formula  theory  remark  mean number of nearest neighbours around a cation
amorphous indium gallium zinc tin oxide (Ga/(In+Ga+Zn+Sn) = 0.36, Zn/(In+Ga+Zn+Sn) = 0.16, Sn/(In+Ga+Zn+Sn) = 0.09)  ML-r2SCAN+rVV10  a learned potential made the glass  5.1
amorphous Sn60Ga34In6 oxide  ML-r2SCAN+rVV10  a learned potential made the glass  5.5
amorphous Zn64Sb36 oxide  ML-r2SCAN+rVV10  a learned potential made the glass  4.8
amorphous lead titanium barium tungsten oxide (Ti/(Pb+Ti+Ba+W) = 0.14, Ba/(Pb+Ti+Ba+W) = 0.14, W/(Pb+Ti+Ba+W) = 0.05)  ML-r2SCAN+rVV10  a learned potential made the glass  4.7